Estimated by a model fitted to DFT

Within estimated r2SCAN+rVV10, Sc(0001) on top of V2C(111) (remark: this method has passed no lab check, and failed one on pairs that react) is found to have a work of separation of 3.6 J m⁻².
Cd(0001) on top of C54-structured TiSi2(111) was studied in estimated r2SCAN+rVV10 (remark: this method has passed no lab check, and failed one on pairs that react), where its work of separation equals 1 J m⁻².
Within estimated r2SCAN+rVV10, a tetragonal HfO2(101)/BP(111)B stack is found to have a work of separation of 1.7 J m⁻².
an Ir3Si(001)/SnO(001) stack was studied in estimated r2SCAN+rVV10 (remark: this method failed a lab check: work of separation), where its work of separation equals 2.5 J m⁻².
Within estimated r2SCAN+rVV10, a PdAs2(100)/Cu2ZnGeTe4(001) stack (remark: this method failed a lab check: work of separation) is found to have a work of separation of 1.1 J m⁻².
a BP(110)/Ag2SeO4(011) stack was studied in estimated r2SCAN+rVV10, where its work of separation equals 1 J m⁻².
a LaCuO3(10-14)/Ta3B2(110) stack was studied in estimated r2SCAN+rVV10, where its work of separation equals 5.8 J m⁻².
K(110) on top of RuB2(210) was studied in estimated r2SCAN+rVV10 (remark: this method has passed no lab check, and failed one on pairs that react), where its work of separation equals 1.4 J m⁻².
a FeNi(001)/Ru7B3(0001) stack was studied in estimated r2SCAN+rVV10, where its work of separation equals 5.2 J m⁻².
a Nb(100)/CaCN2(11-20) stack was studied in estimated r2SCAN+rVV10 (remark: this method failed a lab check: work of separation), where its work of separation equals 1.5 J m⁻².
Within estimated r2SCAN+rVV10, a Nb5Se4(100)/CoSn(10-10) stack is found to have a work of separation of 1.1 J m⁻².
an Al(100)/SrMoO4(001) stack was studied in estimated r2SCAN+rVV10 (remark: this method failed a lab check: work of separation), where its work of separation equals 0.8 J m⁻².
a NdAlO3(11-20)/TiO2(101) [I41/amd] stack was studied in estimated r2SCAN+rVV10, where its work of separation equals 1.3 J m⁻².
Fe(110) on HfO2(111) (baddeleyite structure) was studied in estimated r2SCAN+rVV10 (remark: this method failed a lab check: a work of adhesion's change between two substrates), where its work of separation equals 1.6 J m⁻².
Within estimated r2SCAN+rVV10, I4/mmm In(001) on I4/mcm Zr2Si(211) is found to have a work of separation of 2.2 J m⁻².
Within estimated r2SCAN+rVV10, a Ta2GaC(0001)/Ti(0001) stack is found to have a work of separation of 5.1 J m⁻².
Within estimated r2SCAN+rVV10, a Pt2Si(101)/RuO2(101) stack is found to have a work of separation of 1.4 J m⁻².
a LaTe(100)/Mo3Te4(10-11) stack was studied in estimated r2SCAN+rVV10, where its work of separation equals 1.3 J m⁻².
Pmmn Cu3Al(021) on P63/mmc InSe(0001) was studied in estimated r2SCAN+rVV10 (remark: this method failed a lab check: work of separation), where its work of separation equals 0.5 J m⁻².
Within estimated r2SCAN+rVV10, Fm-3m Al(100) on Pnma TiB(101) is found to have a work of separation of 3.5 J m⁻².
Within estimated r2SCAN+rVV10, a LiH(100)/SnSe(111) [Cmcm] stack is found to have a work of separation of 0.4 J m⁻².
Within estimated r2SCAN+rVV10, Pm-3m TbMg(110) on P42/mnm MgF2(110) (remark: this method failed a lab check: work of separation) is found to have a work of separation of 1 J m⁻².
Within estimated r2SCAN+rVV10, a Mo(100)/Mg(0001) stack is found to have a work of separation of 2.7 J m⁻².
Within estimated r2SCAN+rVV10, a V2AlC(0001)/SrBi2O4(100) stack (remark: this method failed a lab check: work of separation) is found to have a work of separation of 1.8 J m⁻².